Rough figures, taken from calculations and perturbed at random.

Modelling a NiAl(110) contact to single-layer HfSe2 with approximate r2SCAN+rVV10, one finds that the energy per unit area to separate the interface into unrelaxed slabs is 0.0 J/m².
Based on approximate r2SCAN+rVV10, the energy per unit area to separate the interface into unrelaxed slabs for an IrO2(110) contact to single-layer antimonene (remark: the sheet didn't stay whole) is estimated at about 2.3 J/m².
Question: For a Cd(10-10) contact to single-layer MoTe2, what is the energy per unit area to separate the interface into unrelaxed slabs in approximate r2SCAN+rVV10? Answer: 0.53 J/m².
Note that the approximate r2SCAN+rVV10 energy per unit area to separate the interface into unrelaxed slabs for monolayer SnS on Ag(100) is about 0.42 J/m².
For ZrO2 covered by crystalline WZrC2, with 2 interfacial O atoms per nm² (remark: a learned potential made the glass), we find the approximate r2SCAN work per unit area to separate the interface without relaxation to be about 3.69 J/m².
Entry for crystalline HfZrN2 on amorphous Al2O3 (remark: a learned potential made the glass): approximate r2SCAN work per unit area to separate the interface without relaxation = 1.35 J/m².
The energy per unit area to separate the interface into unrelaxed slabs that approximate r2SCAN+rVV10 assigns to a W(110) contact to single-layer MoSi2N4 is 0.1 J/m².
